compound  symmetry  method  remark  result
amorphous Si59Y32Ti9 oxynitride with 32% N  -  ML-DFT (r2SCAN)  a learned potential made the glass  estimated band gap Eg including band-tail states 2.46 eV
junction between AlₓGa₁₋ₓAs (x = 0.5625) and AlₓGa₁₋ₓAs (x = 0.8125) grown on In₀.₄₂₅Ga₀.₅₇₅As(110)  -  ML-HSE06 with spin–orbit coupling  this method failed a lab check  valence band step from Al₀.₈₁₂₅Ga₀.₁₈₇₅As to Al₀.₅₆₂₅Ga₀.₄₃₇₅As 0.14 eV
Te (101̄0) (P3₁21) contacted by Nb₂GaC (0001) (P6₃/mmc), lattice match 2  -  ML-r2SCAN+rVV10 with HSE06 band edges  this method failed a lab check  barrier height ΦBn 0.32 eV
YNbRh₂Sb₂(110) slab  No. 31  ML-DFT (r2SCAN)  -  specific surface energy 1.50 J/m²